Calculated results with some random noise added

crystal, system, method, remark, result
HfO2, "P on interstitial sites in charge state -1, polar orthorhombic", approximate r2SCAN, -, kinetic barrier to long-range diffusion (along [1 0 0]) 0.29 eV
SiC, "He(i) [0], 4H", approximate HSE06, -, migration energy (within the (0 0 1) plane) 2.43 eV
wurtzite AlN, Be_Al-Zr_Al pair, approximate HSE06, at or just beyond a band edge in HSE06, ε(-1/-2) − E_V 6.32 eV
silicon, complex of gallium in place of one silicon atom and a hydrogen interstitial, approximate HSE06, -, pair binding energy for a Fermi level at mid-gap 1.44 eV